Surrogate-model predictions for known or invented materials (not simulated directly):

formula, symmetry, method, hole effective mass [mₑ]
monoclinic Na2Mg2GeSe5, No. 14, ML-DFT (r2SCAN), 1.53
orthorhombic Ba3Ge5Te11, No. 18, ML-r2SCAN+rVV10, 1.25
tetragonal Mn3GePb3O11, No. 90, ML-r2SCAN+rVV10, 3.4
monoclinic magnesium indium oxide, No. 11, ML-DFT (r2SCAN), 2.16